At the ML-HSE06 + SOC level, SiGe (Ge fraction 0.5)/GaAsSb (Sb fraction 0.1875), (001) orientation, at the in-plane lattice constant of Si0.03125Ge0.96875 shows an estimated band gap Eg of the second layer of 0.95 eV. At the ML-HSE06 + SOC level, Ge/HgMgSe (Hg fraction 0.125), (001) orientation, at the in-plane lattice constant of GaAs shows an estimated band gap Eg of the second layer of 2.57 eV. According to ML-HSE06 + SOC, AlSb/CdS0.5Se0.3125Te0.1875, (001) orientation, at the in-plane lattice constant of GaSb has an estimated band gap Eg of the second layer of 1.39 eV. At the ML-HSE06 + SOC level, InAlAs (In fraction 0.5625)/InGaSb (In fraction 0.1875), (001) orientation, at the in-plane lattice constant of InAs shows an estimated band gap Eg of the second layer of 0.440 eV. According to ML-HSE06 + SOC, InAlAs (In fraction 0.8125)/InAlAs (In fraction 0.375), (001) orientation, at the in-plane lattice constant of InP has an estimated band gap Eg of the second layer of 1.61 eV. According to ML-HSE06 + SOC, MgSTe (Te fraction 0.625)/GaSb, (110) orientation, at the in-plane lattice constant of ZnSe0.5Te0.5 has an estimated band gap Eg of the second layer of 0.625 eV. At the ML-HSE06 + SOC level, GaAs/Al0.625Ga0.375As0.5625Sb0.4375, (001) orientation, at the in-plane lattice constant of AlAs0.375Sb0.625 shows an estimated band gap Eg of the second layer of 1.39 eV. At the ML-HSE06 + SOC level, In0.1875Ga0.8125As/GaAs0.9375P0.0625 on GaP(001) shows an estimated band gap Eg of the second layer of 1.47 eV.